Machine-learning estimates for materials that may not exist (not calculations)

We ran ML-r2SCAN+rVV10 with HSE06 band edges on Pb(001) on CuAlO2(01−12) (delafossite structure) and found that its Schottky barrier to the conduction band is 1.44 eV.
We ran ML-r2SCAN+rVV10 with HSE06 band edges on Cu3Au(111) on an anatase-structured TiO2(001) substrate and found that its Schottky barrier to the conduction band is 0.22 eV.
We ran ML-r2SCAN+rVV10 with HSE06 band edges on Mo(110) on a LaScO3(001) substrate and found that its Schottky barrier to the conduction band is 1.69 eV.
We ran ML-r2SCAN+rVV10 with HSE06 band edges on Cu(001) on a Ta3N5(011) substrate and found that its Schottky barrier to the conduction band is 0.12 eV.
We ran ML-r2SCAN+rVV10 with HSE06 band edges on Sc(0001) on a LaScO3(100) substrate and found that its Schottky barrier to the conduction band is 1.14 eV.
When Pb(111) on a MgF2(101) substrate is calculated with ML-r2SCAN+rVV10 with HSE06 band edges, the Schottky barrier to the conduction band is 2.65 eV.
We ran ML-r2SCAN+rVV10 with HSE06 band edges on W(110) on ScPO4(100) (zircon structure) and found that its Schottky barrier to the conduction band is 2.06 eV.
We ran ML-r2SCAN+rVV10 with HSE06 band edges on Sn(100) on BP(110) (zinc blende structure) and found that its Schottky barrier to the conduction band is 1.33 eV.
When RuAl(110) on a LaScO3(001) substrate is calculated with ML-r2SCAN+rVV10 with HSE06 band edges, the Schottky barrier to the conduction band is 2.36 eV.
We ran ML-r2SCAN+rVV10 with HSE06 band edges on Pt(001) on a LaAlO3(11−20) substrate and found that its Schottky barrier to the conduction band is 2.33 eV.
We ran ML-r2SCAN+rVV10 with HSE06 band edges on Bi(0001) on a PbF2(111) substrate and found that its Schottky barrier to the conduction band is 2.25 eV.
When Ta(110) on a BaO-terminated BaSnO3(001) substrate is calculated with ML-r2SCAN+rVV10 with HSE06 band edges, the Schottky barrier to the conduction band is -0.74 eV.
When Pd(001) on an Al-terminated LiAlO2(101) substrate is calculated with ML-r2SCAN+rVV10 with HSE06 band edges, the Schottky barrier to the conduction band is 3.73 eV.
When Pb(111) on LiF(110) (rock salt structure) is calculated with ML-r2SCAN+rVV10 with HSE06 band edges, the Schottky barrier to the conduction band is 5.95 eV.
We ran ML-r2SCAN+rVV10 with HSE06 band edges on Ru(0001) on a Ta3N5(110) substrate and found that its Schottky barrier to the conduction band is 0.56 eV.
When Hf(0001) on a LiTaO3(11−20) substrate is calculated with ML-r2SCAN+rVV10 with HSE06 band edges, the Schottky barrier to the conduction band is 0.85 eV.
When Cr(110) on a BiOCl(001) substrate is calculated with ML-r2SCAN+rVV10 with HSE06 band edges, the Schottky barrier to the conduction band is -0.05 eV.
When Mg(0001) on Sr-ended SrHfO3(101) (orthorhombic perovskite structure) is calculated with ML-r2SCAN+rVV10 with HSE06 band edges, the Schottky barrier to the conduction band is 1.73 eV.
When Pt(111) on a Sr2TiO4(001) substrate is calculated with ML-r2SCAN+rVV10 with HSE06 band edges, the Schottky barrier to the conduction band is 1.41 eV.
We ran ML-r2SCAN+rVV10 with HSE06 band edges on Pt3Sn(111) on a Ta2O5(110) substrate and found that its Schottky barrier to the conduction band is 2.31 eV.
When Sb(0001) on AlF3(11−20) (rhombohedral trifluoride structure) is calculated with ML-r2SCAN+rVV10 with HSE06 band edges, the Schottky barrier to the conduction band is 1.61 eV.
When TiN(001) on CuAlO2(01−12) (delafossite structure) is calculated with ML-r2SCAN+rVV10 with HSE06 band edges, the Schottky barrier to the conduction band is 0.95 eV.
We ran ML-r2SCAN+rVV10 with HSE06 band edges on Pt3Sn(111) on a BeO(10−10) substrate and found that its Schottky barrier to the conduction band is 5.75 eV.
When Ni(001) on a LiYF4(101) substrate is calculated with ML-r2SCAN+rVV10 with HSE06 band edges, the Schottky barrier to the conduction band is 4.10 eV.